These calculated values have been blurred a little, so none is exact.

The transition level above valence band (+2/+1) that approximate DFT (r2SCAN) assigns to the complex formed by hafnium substituting for indium and an oxygen vacancy (HfIn–VO) in bixbyite indium(III) oxide is about 1.8 eV.
The approximate hybrid DFT (HSE06) transition level below conduction band (-2/-3) for As on Ge's site next to a vacancy of Ge in rutile GeO2 (P42/mnm) (remark: As_Ge–v_Ge can rearrange into a lower defect) is 2.21 eV.
The approximate r²SCAN+rVV10 with HSE06 band edges data give the hole barrier for a Fe(110)/InGaAs2(100) [zincblende (110)] Schottky contact (remark: this method failed a lab check: a barrier's change between two metals on one substrate) as about 0.58 eV.
The approximate hybrid DFT (HSE06) data give the migration barrier (along [0 1 0]) for vacancy-mediated silicon diffusion on the aluminum sublattice in θ-aluminum oxide (q = -2) as about 3.4 eV.
We consider CsPbF3(100) on Ca2ZnN2(001), for which the approximate r²SCAN+rVV10 with HSE06 band edges valence offset (film less substrate) is -0.41 eV.
For reference, the approximate DFT (r2SCAN) metastable transition level above valence band (-2/-3) for the complex formed by magnesium substituting for hafnium and a fluorine interstitial defect (Mg_{Hf}–F_{i}) in m-hafnia (remark: Mg_Hf–F_i can rearrange into a lower defect) is 1.20 eV.
Entry for molybdenum in silver at 850 K: approximate DFT (r2SCAN) segregation energy at the deepest site = -0.10 eV.
Approximate hybrid DFT (HSE06) predicts the migration barrier (in all three dimensions) for migration of the carbon interstitial in wurtzite aluminum nitride (q = -2) (remark: In r2SCAN a form with the displaced host atom further from the guest, or the host further rearranged, lies up to 0.1 eV below the lowest compact form) to be 1.80 eV.
The hole barrier from the first layer into the second for the In0.0625Ga0.9375As0.75P0.25/AlxGa1−xAs (x = 0.75) heterojunction, pseudomorphic on GaAs(001), according to approximate HSE06 + SOC, is 0.3 eV.
The segregation energy (from the interior of Ge) obtained with approximate hybrid DFT (HSE06) for substitutional S on Ge or Si sites at the Ge/Si0.25Ge0.75(001) interface (at a coverage of 1.59 × 10¹⁴ atoms cm⁻²) (remark: the alloy is an ordered stand-in) is -0.21 eV.
The approximate DFT (r2SCAN) functional places the energy relative to the main interface site (in place of Si, in the sixth atomic layer of Si0.25Ge0.75) for substitutional Te on Ge or Si sites at the Ge/Si0.25Ge0.75(001) interface (at a coverage of 1.59 × 10¹⁴ atoms cm⁻²) (remark: the alloy is an ordered stand-in) at about 0.07 eV.
Going by approximate DFT (r2SCAN), the transition level above valence band (-1/-2) for Hf on Al's site next to Zn on Al's site in wurtzite AlN (P63mc) (remark: at or just beyond a band edge in HSE06) should be 4.9 eV.
Our approximate DFT (r2SCAN) estimate of the top of the highest hop in which the guest moves for vacancy-mediated manganese diffusion on the titanium sublattice in hcp titanium is about 1.1 eV.
According to approximate r²SCAN+rVV10 with HSE06 band edges, the valence offset (film less substrate) for BaTiF6(10-10) on hexagonal CdSe(11-20) equals -4.7 eV.
